Estimates for ideal, clean interfaces

Within ML-r²SCAN+rVV10, hafnium dodecaboride (111) (Fm-3m) grown on cobalt distannide (110) (I4/mcm) is found to have an ideal work of separation of 2.9 J/m².